Calculated results with some random noise added

Q: What does approximate hybrid DFT (HSE06) give for a pair made of a Si substitutional on Zr and a N substitutional on O (Si_Zr–N_O) in baddeleyite (zirconia) (remark: N_O–Si_Zr(+5) can rearrange into a lower defect; N_O–Si_Zr(+5) may not be converged; N_O–Si_Zr(+4) has rearranged away from the named sites)?
A: The (5+/4+) thermodynamic transition level above the valence band edge is 0.08 eV.

Task: estimate the approximate hybrid DFT (HSE06) result for Nb on Hf's site next to Si on Hf's site in monoclinic HfO2 [P21/c].
Answer: (-/2-) thermodynamic transition level above the valence band edge 4.85 eV